{"compound": "melt-quenched amorphous Te74Se26", "method": "ML-r2SCAN+D3", "remark": "a learned potential made the glass", "estimated electronic gap not counting tail states [eV]": 0.88}